Machine-learning estimates, not calculations

ML-estimated HSE06 gives a nearest-neighbor pair of an extra, interstitial C atom and a Be_Hf substitution in monoclinic HfO2 in P21/c (remark: shallow levels aren't counted) a position of the -2/-4 level above the VBM of 4.54 eV.